Estimated by a model fitted to DFT

P6/mmm ThNi2(10-11) on R-3m CdCl2(0001)
functional: ML-predicted r2SCAN+rVV10
remark: this method failed a lab check: work of separation
work per unit area to separate the interface into two free surfaces: 0.51 J/m²

Cu(111) on a Pd2Si(10-10) substrate
functional: ML-predicted r2SCAN+rVV10
work per unit area to separate the interface into two free surfaces: 3.09 J/m²

TaRu(101) on a TiB(101) substrate
functional: ML-predicted r2SCAN+rVV10
work per unit area to separate the interface into two free surfaces: 4.77 J/m²

CoGe(001) on a CuTe(001) substrate
functional: ML-predicted r2SCAN+rVV10
work per unit area to separate the interface into two free surfaces: 1.26 J/m²